Calculated results with some random noise added

Si (elemental silicon), diffusion of interstitial boron, +1 charge state by approximate DFT (r2SCAN) → migration barrier (in all three dimensions) 0.95 eV
Ga2O3 (C2/m), Hf migration by the interstitial mechanism, β-phase, charge +4 by approximate DFT (r2SCAN) (remark: In r2SCAN a form with the displaced host atom further from the guest, or the host further rearranged, lies up to 0.4 eV below the lowest compact form) → migration barrier (along [0 0 1]) 0.73 eV
MoS2 (molybdenum(IV) sulfide) (#194), diffusion of interstitial iron, bulk 2H, +1 charge state, unpaired electrons: 3 by approximate hybrid DFT (HSE06) → migration barrier (within the (0 0 1) plane) 0.72 eV
TiN (Fm-3m), O migration by the interstitial mechanism, rock-salt by approximate DFT (r2SCAN) → migration barrier (in all three dimensions) 1.33 eV
ZnO (P63mc), Pd migration by the interstitial mechanism, wurtzite, charge 0 by approximate DFT (r2SCAN) → migration barrier (in all three dimensions) 1.2 eV
Ge (Fd-3m), Ti migration by the interstitial mechanism, diamond-cubic, charge +1, unpaired electrons: 3 by approximate DFT (r2SCAN) → migration barrier (in all three dimensions) 1.24 eV
HfSiO4 (hafnium orthosilicate) (#141), diffusion of interstitial indium, zircon-type, +1 charge state by approximate hybrid DFT (HSE06) → migration barrier (along [0 0 1]) 0.52 eV
SiC (carborundum) (#186), diffusion of interstitial cobalt, 4H, +1 charge state, unpaired electrons: 2 by approximate hybrid DFT (HSE06) → migration barrier (within the (0 0 1) plane) 2.21 eV